- PbMo6Se8 [R-3]: ML-r2SCAN reflectance at the dip 40.0 %
- Ca3In6Ga4TeSe15 [P1], at 300 K: ML-r2SCAN frequency ω at which the normalized cumulative κ<sub>L</sub> reaches 50% 22.5 cm⁻¹